However they are worded, all statements below give machine-learned estimates of the named method's results, not calculations or measurements. Some random noise has been added.

Here the interfacial dopant segregation energy for Mn at an interstitial site located at the SiGe(001)/Be (hcp) boundary (remark: an idealized interface) is given by ML-predicted r2SCAN as -2.4 eV.
For a system consisting of the Cu_i defect and the Cr-on-W substitution on neighbouring sites in bulk 2H-WSe2, the ML-predicted HSE06 pairing energy (isolated neutral defects minus neutral pair, positive if bound) is 1.02 eV.
Turning to one Sn atom in place of a host Si atom at the boundary between Si3Ge(001) and a film of amorphous Y2Zr2O7 (remark: an idealized interface; a learned potential made the glass), the ML-predicted r2SCAN segregation energy (energy change on moving the dopant from inside the semiconductor to its most stable interface site) amounts to -0.5 eV.
The short answer is that the ML-predicted HSE06 association energy (energy released on pairing, with all species neutral) for the Zr interstitial with one O atom in an interstitial position as its nearest neighbour in GeO2 (P3121) is 4.3 eV.
Method: ML-predicted r2SCAN+rVV10; property: separation energy per unit area (after relaxation, impurity kept on the side that minimizes the energy); structure: Al3Sc(111) in contact with α-cristobalite-type SiO2(001) across an interface containing a sheet density of 1.3e15 F atoms per cm² (remark: this method failed a lab check: a work of adhesion's change between two substrates); value: 1.6 J/m2.
When the Ag(111)/Ca-ended CaTiO3(010) (orthorhombic perovskite structure) boundary decorated with 4.3 atoms/nm² of Si (remark: this method failed a lab check: a work of adhesion's change between two substrates) is treated with ML-predicted r2SCAN+rVV10, the interfacial work of separation (both surfaces relaxed, impurity retained by the one that binds it more strongly) is 1.3 J/m2.
The ML-predicted r2SCAN result for the bulk-to-interface segregation energy of a substitutional Al atom at an interface site in the Rh2Sb/Si(001) stack (remark: an idealized interface) is about -1.25 eV.
In the case of Tl(0001)/PtCoO2(11-20) (delafossite structure) with Cl impurities at 6.9e14 cm⁻² between film and substrate (remark: this method has passed no lab check, and failed one on pairs that react), the work of separation from ML-predicted r2SCAN+rVV10 is about 0.7 J/m2.
ML-predicted r2SCAN puts the interfacial dopant segregation energy for one Nb atom in an interstitial position at the boundary between Ge(001) and a film of Ti5Si3 (remark: an idealized interface) at -3.40 eV.
The relaxed work of adhesion obtained with ML-predicted r2SCAN for an overlayer of Tl(0001) on scheelite-type LiYF4(112) with H at a coverage of 0.62 ML at the buried interface (remark: not checked against measurements) is 0.1 J/m².
Going by ML-predicted r2SCAN, the relaxed work of separation (impurity left on the energetically preferred surface) for Zr-ended aluminium diboride-type ZrB2(0001) covered first with Ti at a coverage of 0.33 ML and then with Cu(111) (remark: not checked against measurements) should be 3.8 J/m².
Based on ML-predicted HSE06, the binding energy (energy released when two neutral defects form a neutral pair) for the nearest-neighbour configuration of O substituting for S and W at an interstitial site in bulk 2H-WS2 is estimated at 1.8 eV.
For the minimum segregation energy (interface minus semiconductor interior, at the most favourable site) for substitutional Si on the Ge site where Tl meets Ge(111) (remark: an idealized interface), the ML-predicted r2SCAN value is 0.4 eV.
The ML-predicted r2SCAN functional places the interface segregation energy (referenced to the dopant inside the semiconductor, negative if the best interface site attracts it) for a single Nb interstitial in the interfacial region of Lu/Si(111) (remark: an idealized interface) at -3.30 eV.
Property: dopant segregation energy (positive if the dopant prefers the semiconductor interior to every interface site); system: the PdGa5 (relaxed from COD 1522867)/Si(001) heterointerface hosting one Zn atom in place of a host Si atom (remark: an idealized interface); ML-predicted r2SCAN value: -2.22 eV.
Within the ML-predicted r2SCAN approximation, the relaxed work of adhesion for the In(101)-on-TiSi(210) (FeB structure) interface carrying N impurities at 6.9e14 cm⁻² (remark: not checked against measurements) takes the value 0.9 J/m2.
